Ge13Si3Se84 glass was studied in ML-r2SCAN+D3 (remark: a learned potential made the glass), where its formation energy per atom equals -0.07 eV atom⁻¹. (MgO)0.537(SrO)0.347(Ta2O5)0.053(SiO2)0.063 glass was studied in ML-r2SCAN meta-GGA (remark: a learned potential made the glass), where its formation energy per atom equals -2.96 eV atom⁻¹. Ge16Sb15Se31S38 glass was studied in ML-r2SCAN+D3 (remark: a learned potential made the glass), where its formation energy per atom equals -0.19 eV atom⁻¹. Within ML-r2SCAN meta-GGA, amorphous Si69Al23Ta8 oxide (remark: a learned potential made the glass) is found to have a formation energy per atom of -2.94 eV atom⁻¹. Ga14Si6Te18Se62 glass was studied in ML-r2SCAN+D3 (remark: a learned potential made the glass), where its formation energy per atom equals -0.22 eV atom⁻¹. amorphous V10Si24Ga66 was studied in ML-r2SCAN+D3 (remark: a learned potential made the glass), where its formation energy per atom equals -0.83 eV atom⁻¹. Ga7As14S79 glass was studied in ML-r2SCAN+D3 (remark: a learned potential made the glass), where its formation energy per atom equals -0.06 eV atom⁻¹. Within ML-r2SCAN meta-GGA, La0.41Si0.37Y0.22O1.538N0.098 glass (remark: a learned potential made the glass) is found to have a formation energy per atom of -3.36 eV atom⁻¹. Within ML-r2SCAN meta-GGA, Si0.56Al0.36Sc0.08O0.946N0.556 glass (remark: a learned potential made the glass) is found to have a formation energy per atom of -2.29 eV atom⁻¹. Within ML-r2SCAN+D3, amorphous As50Se50 (remark: a learned potential made the glass) is found to have a formation energy per atom of 0.00 eV atom⁻¹. Cu19Si17S64 glass was studied in ML-r2SCAN+D3 (remark: a learned potential made the glass), where its formation energy per atom equals -0.44 eV atom⁻¹. Within ML-r2SCAN meta-GGA, (Y2O3)0.351(MgO)0.486(TiO2)0.162 glass (remark: a learned potential made the glass) is found to have a formation energy per atom of -3.28 eV atom⁻¹. Within ML-r2SCAN+D3, Ga23As24Se53 glass (remark: a learned potential made the glass) is found to have a formation energy per atom of -0.32 eV atom⁻¹. Within ML-r2SCAN+D3, Ge31Si24Sb12Se33 glass (remark: a learned potential made the glass) is found to have a formation energy per atom of -0.06 eV atom⁻¹. (SiO2)0.533(MgO)0.255(La2O3)0.127(Sc2O3)0.085 glass was studied in ML-r2SCAN meta-GGA (remark: a learned potential made the glass), where its formation energy per atom equals -3.24 eV atom⁻¹. Within ML-r2SCAN meta-GGA, (Al2O3)0.408(SiO2)0.479(TiO2)0.113 glass (remark: a learned potential made the glass) is found to have a formation energy per atom of -3.05 eV atom⁻¹. Within ML-r2SCAN meta-GGA, Si0.62Y0.25Al0.1Sr0.03O1.396N0.266 glass (remark: a learned potential made the glass) is found to have a formation energy per atom of -2.84 eV atom⁻¹. Si0.51Y0.34Ta0.15O1.582N0.216 glass was studied in ML-r2SCAN meta-GGA (remark: a learned potential made the glass), where its formation energy per atom equals -2.98 eV atom⁻¹. amorphous As58Al42 oxide was studied in ML-r2SCAN meta-GGA (remark: a learned potential made the glass), where its formation energy per atom equals -2.41 eV atom⁻¹. Within ML-r2SCAN meta-GGA, amorphous La40Si37Ta23 oxide (remark: a learned potential made the glass) is found to have a formation energy per atom of -3.29 eV atom⁻¹. Within ML-r2SCAN+D3, amorphous As71S23Te6 (remark: a learned potential made the glass) is found to have a formation energy per atom of 0.06 eV atom⁻¹. Within ML-r2SCAN meta-GGA, Si0.6Ta0.27Al0.13O1.123N0.632 glass (remark: a learned potential made the glass) is found to have a formation energy per atom of -2.17 eV atom⁻¹. (GeO2)0.778(Al2O3)0.111(MgO)0.111 glass was studied in ML-r2SCAN meta-GGA (remark: a learned potential made the glass), where its formation energy per atom equals -2.35 eV atom⁻¹. Within ML-r2SCAN meta-GGA, (TeO2)0.79(MgO)0.21 glass (remark: a learned potential made the glass) is found to have a formation energy per atom of -1.66 eV atom⁻¹.